According to ML-r2SCAN+rVV10, MgAl2C2 (10-11) deposited on trigonal GeO2 (10-10) (remark: this method failed a lab check) has a work of separation of 2.62 J/m^2. According to ML-DFT-r2SCAN, Ru on a 4H-SiC (0001) substrate has an energy per unit interface area of 1.29 J/m^2.